Surrogate-model predictions

1. zinc-blende GaAs, diffusing Lu interstitials with charge +3: ML-r2SCAN activation energy for migration 1.66 eV
2. 4H-SiC, substitutional Zn on the Si sublattice diffusing with a Si vacancy in charge state -4: estimated r2SCAN long-range migration barrier 3.51 eV
3. hexagonal La2O3 (space group P-3m1), Ta on La's site next to a vacancy of O: ML-estimated HSE06 (remark: shallow levels aren't counted) energy of the -1/-2 transition below the conduction band bottom 0.5 eV
4. α-quartz SiO2, nearest-neighbor pair of a N interstitial and the O vacancy: ML-HSE06 (remark: shallow levels aren't counted) +1/0 level relative to the VBM 4.25 eV
5. zinc-blende InP, vacancy-mediated Cl_P (V_P partner) with charge +3: ML-predicted HSE06 hopping barrier for long-range diffusion 2.31 eV
6. monoclinic HfO2 (space group P21/c), nearest-neighbor pair of an extra, interstitial Hf atom and a Nb atom occupying a Hf site: surrogate HSE06 (remark: shallow levels aren't counted) location of ε(+2/+1) above the valence band edge 4.11 eV
7. wurtzite ZnO (space group P63mc), complex of an interstitial Li atom and Te substituting for O at nearest-neighbour separation: estimated HSE06 binding energy (positive if they attract) (Te_O(0) + Li_i(+1) → Te_O–Li_i(+1)) 0.27 eV
8. zinc-blende ZnS, Re on interstitial sites [+3]: ML-r2SCAN migration enthalpy 1.29 eV
9. hexagonal GaN, N on Ga's site next to interstitial Cu: ML-estimated HSE06 (remark: shallow levels aren't counted) transition level below conduction band (+1/0) 1.24 eV
10. zinc-blende SiGe, S on Ge's site next to Sn on Ge's site, an ordered alloy: ML-estimated HSE06 (remark: shallow levels aren't counted) ε(+2/+1) referenced to the valence band edge 0.6 eV
11. c-Si, Si vacancy paired with a Ni atom at an interstitial site: ML-predicted HSE06 (remark: shallow levels aren't counted) ε(-1/-2) above the valence band maximum 0.97 eV
12. crystalline InGaZnO4, with Ga and Zn ordered in rows, complex of an Al_In substitution and Be replacing a Zn atom: ML-estimated HSE06 binding energy (positive if they attract) (Al_In(0) + Be_Zn(+1) → Al_In–Be_Zn(+1)) 0.03 eV
13. HfSiO4 (space group I41/amd), Ni_Hf-O_i complex: surrogate HSE06 (remark: shallow levels aren't counted) E(+1/0) − E_VBM 0.97 eV
14. anatase TiO2 (space group I41/amd), one Na atom in place of a host Ti atom adjacent to a single Na atom replacing Ti: ML-predicted HSE06 (remark: shallow levels aren't counted) ε(0/-1) − E_V 1.19 eV
15. HfZrO4 (space group Pc), carbon on the zirconium site paired with a lanthanum atom occupying a hafnium site, an ordered alloy: ML-predicted HSE06 fixed-charge binding energy for C_Zr(+1) + La_Hf(-1) → C_Zr–La_Hf(0) 1.09 eV
16. cubic diamond (C), complex of one Ba atom in place of a host C atom and the Be_C substitutional defect at nearest-neighbour separation: estimated HSE06 (remark: shallow levels aren't counted) +1/0 level, VBM-referenced 1.64 eV